Within ML-HSE, Bi17Te2 (space group R-3m) is found to have a predicted band gap of 0.00 eV. O6H5N3 (space group P1) was studied in ML-HSE, where its predicted band gap equals 4.56 eV.